These calculated values have been blurred a little, so none is exact.

In approximate r²SCAN, the top of the highest hop in which the guest moves associated with O-vacancy-assisted migration of O-site Cl in wurtzite BeO (P63mc, charge state +3) (remark: The guest and the vacancy have formal charges of one sign, so they may repel, and be kept together only by the definition) is 1.64 eV.
In the case of the interface between trinickel silicide and diamond(111) (remark: this method failed its lab check), the hole barrier from approximate r2SCAN with HSE06 band edges is 0.1 eV.
Density functional theory with approximate r²SCAN puts the segregation energy (from the interior of In0.5Al0.5As) for substitutional Ge on the Al, Ga or In site at the In0.5Al0.5As/In0.5Ga0.5As(001) heterointerface (incorporated dose: 1.44x10^14 at/cm2) at -0.06 eV.
If approximate r²SCAN is used for B_Ga or B_In at the In0.25Ga0.75N/GaN(0001) interface (incorporated dose: 2.85x10^14 at/cm2), the resulting partition energy (inside In0.25Ga0.75N less inside GaN) is -0.68 eV.
The predicted unrelaxed work of separation for platinum disulfide monolayer on a PdBi2 electrode, using approximate r2SCAN+rVV10, is about 0.19 J/m².
For the valence offset (film less substrate) of a c-BN(110)/praseodymium oxyselenide (0001) stack (remark: 4f levels left out), approximate r2SCAN+rVV10 with HSE06 band edges yields -1.00 eV.
The approximate HSE number for the binding energy (positive if they attract) (between neutral defects) of a La_Zr-Y_Zr pair in zircon (ZrSiO4) is about 0.05 eV.
The approximate r2SCAN with HSE06 band edges data give the hole barrier for the interface between BePd and 4H-SiC(000-1) (remark: this method failed its lab check) as 2.2 eV.
The short answer is that the approximate HSE transition level below conduction band (-1/-2) for Na on Ca's site next to a vacancy of Ca in CaF2 (Fm-3m) (remark: the host may rearrange around Na_Ca–v_Ca(-1)) is 6.87 eV.
